ML-HSE06+D3 predicts that KBNH5 (P2_1/c, no. 14) has an estimated band gap of 5.6 eV.
ML-DFT-r2SCAN predicts that the (100) surface of BaFe3Mo4N8 (Pm) has a γ_surf of 1.3 J/m^2.
ML-HSE06 with spin–orbit coupling predicts that the junction between In0.5625Al0.125Ga0.3125As and In0.5Al0.3125Ga0.1875As, (001) orientation, at the in-plane lattice constant of InP (remark: this method failed a lab check) has a conduction band offset E_c(In0.5Al0.3125Ga0.1875As) − E_c(In0.5625Al0.125Ga0.3125As) of 0.2 eV.
ML-DFT-PBEsol predicts that the (201) surface of Ba3B2 (P4/mbm) has a WF of 2.4 eV.
ML-r2SCAN with HSE06 band edges gives a vacancy on the phosphorus sublattice in LiPN2 (I-42d, no. 122) (remark: further charges may be stable) a charge-state transition level (0/−1) referenced to the VBM of 3.0 eV.
ML-DFT-r2SCAN predicts that a-SiO2 covered by crystalline NbRu (remark: a learned potential made the glass) has an ideal work of separation with unrelaxed surfaces of 2.1 J/m^2.
ML-DFT-r2SCAN gives ScRu5Al4 (P4/mmm, no. 123) a plasma frequency of 6.2 eV.
ML-r2SCAN+rVV10 with HSE06 band edges predicts that trigonal CaMg2N2(0001) on top of tetragonal AgInS2(101) has a valence band offset E_v(CaMg2N2) − E_v(AgInS2) of 0.5 eV.
ML-DFT-r2SCAN gives SrMn8Ag16Pd7F48 (R3m, no. 160) a hole effective mass m_h* of 8 m0.
ML-r2SCAN+rVV10 gives a C16H18FNO2(100) slab (C2, no. 5) an ionisation energy of 5.2 eV.
an ML model of the study of adsorption in HSE06 (starting from r2SCAN+rVV10's structures) gives a BiBr(100) slab (C2/m, no. 12) a ΔE_ads(CO) at the HSE06 level of 0.1 eV.
ML-r2SCAN+rVV10 gives the (100) surface of Ag2Pb2Se3 (C2/c) a γ_surf of 0.4 J/m^2.